Task: estimate the ML-HSE06 result for a K-on-H antisite in KYN4H8 in C2/c, no. 15 (remark: further charges may be stable).
Answer: transition level above valence band (+1/0) 1.1 eV

Q: What does ML-r2SCAN with HSE06 band edges give for an Al atom occupying a Zn lattice site in ordered Mg0.25Zn0.75Se in I-42m, no. 121 (remark: further charges may be stable)?
A: The transition level above valence band (+1/0) is 2.7 eV.